Compound  System  Theory  Formation energy E_f [eV]
Y3Ga5O12 garnet  neutral oxygen vacancy defect, O-rich regime  ML-r²SCAN  5.00